A fitted model's guesses for possibly hypothetical materials (not calculations).

Zr₃La₅N₈ in R3̄m, #166, (011̄8) surface plane; ML-r2SCAN; surface energy 0.87 J/m²